Estimated by a model fitted to DFT

compound & space group & case & theory & remark & result \\
\hline
InGaZnO4 & P2/m & Cd on Ga's site next to Cd on Ga's site, an ordered alloy & estimated HSE06 & - & association energy (energy cost of separating the pair) for (Cd_Ga–Cd_Ga)^• formed from Cd_Ga^× + Cd_Ga^• 0.27 eV \\
In1 P1 & - & diffusion of interstitial gold, singly negative & ML-estimated r2SCAN & - & migration barrier 0.71 eV \\
AlAs & F-43m & Sb migration by the interstitial mechanism, zinc-blende, charge 0 & ML-HSE06 & - & migration barrier 0.94 eV \\
rhombohedral LaAlO3 & - & diffusion of interstitial gallium, triply positive & estimated r2SCAN & - & migration barrier 0.91 eV \\
SiC & F-43m & W migration by the interstitial mechanism, 3C, charge 0 & ML-estimated r2SCAN & - & migration barrier 2.03 eV \\
zinc-blende ZnS & - & vacancy-mediated selenium diffusion on the sulfur sublattice, net charge 0 & estimated r2SCAN & - & migration barrier 2.71 eV \\
zinc-blende SiGe & - & carbon–lithium complex (C_Ge–Li_i), long-range-ordered alloy & ML-predicted HSE06 & - & association energy (energy cost of separating the pair) for neutral pair from neutral constituents -0.14 eV \\
N1 Ti1 & - & vacancy-mediated indium diffusion on the nitrogen sublattice & surrogate r2SCAN & - & migration barrier 3.92 eV \\
Al1 N1 & - & vacancy–vacancy complex (VAl–VAl) & ML-estimated HSE06 & shallow levels aren't counted & (0/-1) acceptor level above the valence band 2.09 eV \\
C & #227 & silicon–fluorine complex (Si_C–F_i) & ML-predicted HSE06 & shallow levels aren't counted & (0/-1) acceptor level above the valence band 0.77 eV \\
wurtzite BeO & P63mc & Cl on O's site next to Mg on Be's site & estimated HSE06 & - & association energy (energy cost of separating the pair) for (Cl_O–Mg_Be)^•• formed from Cl_O^• + Mg_Be^• 0.29 eV \\
CuAu-type InGaAs2 & - & lutetium–sodium complex (LuGa–NaGa), long-range-ordered alloy & surrogate HSE06 & - & association energy (energy cost of separating the pair) for EF at the VBM 0.11 eV \\
Hf1 O4 Zr1 & #7 & copper–cobalt complex (Cu_Hf–Co_i), long-range-ordered alloy & ML-estimated HSE06 & - & association energy (energy cost of separating the pair) for Fermi level at the host's own trapped hole's level 1 eV \\
rutile GeO2 & - & diffusion of interstitial indium, triply positive & ML-estimated r2SCAN & - & migration barrier 0.57 eV \\
Ga1 P1 & - & aluminum–hydrogen complex (Al_Ga–H_i) & estimated HSE06 & - & association energy (energy cost of separating the pair) for (Al_Ga–H_i)^• formed from Al_Ga^× + H_i^• 0.11 eV \\
BAs & F-43m & Ta migration by the vacancy mechanism, zinc-blende, on B's site, paired with a vacancy of B, charge 0 & ML-predicted r2SCAN & - & migration barrier 3.89 eV \\